Estimated by a model fitted to DFT

Within ML-predicted r2SCAN+rVV10, YSb(100)/Ba2In2O5(100) (remark: this method failed a lab check: work of separation) is found to have a W_sep of 1.44 J/m2.